Estimates for ideal, clean interfaces

crystal & method & remark & work of separation [J/m²] \\
\hline
W(110) bonded to PdSi(111) & ML-estimated r2SCAN+rVV10 & this method has passed no lab check, and failed one on pairs that react & 4.24 \\